These calculated values have been blurred a little, so none is exact

* Y2O3 (Ia-3), Ta migration by the interstitial mechanism, bixbyite, charge +5: approximate DFT (r2SCAN) (remark: r2SCAN's barrier changed by -0.42 eV from the smaller supercell to the larger, so it may not be converged in the cell's size; In r2SCAN a form with the displaced host atom further from the guest, or the host further rearranged, lies up to 0.8 eV below the lowest compact form) migration barrier for 3D percolation 1.82 eV